Machine-learning estimates, not calculations

Formula; Functional; Work of separation (WoS) [J m⁻²]
orthorhombic YGe(111) deposited on orthorhombic PtGe2(010); surrogate r2SCAN+rVV10; 2